A fitted model's guesses for real and hypothetical materials (not calculations)

When HfMnN5Sc2U (Cm) is calculated with ML-r²SCAN, the estimated VBM–CBM gap is 0.00 eV.